# Machine-learning estimates (not calculations)

Within ML-DFT-r2SCAN, Ba5NiO2 (P21/m) is found to have an E_form of -1.32 eV/atom.
Within ML-DFT-HSE06, rhombohedral ThRaO3 (R3c) is found to have an E_form of -3.39 eV/atom.
tetragonal Pd3ZrLa2Si4 (P-4m2) was studied in ML-DFT-r2SCAN, where its E_form equals -0.90 eV/atom.
Within ML-DFT-HSE06, In4Si2O7Se3 (I41/amd) is found to have an E_form of -1.74 eV/atom.
Within ML-r2SCAN+rVV10, Ba2CoGe3 (P-62m) is found to have an E_form of -0.44 eV/atom.
tetragonal RhIrNi8Co5Nb (P-4m2) was studied in ML-DFT-r2SCAN, where its E_form equals -0.04 eV/atom.
Within ML-r2SCAN+rVV10, tetragonal Ga5AuSe8 (P-42m) is found to have an E_form of -0.58 eV/atom.
monoclinic Nb4Bi5NaO18 (Cm) was studied in ML-DFT-r2SCAN, where its E_form equals -2.20 eV/atom.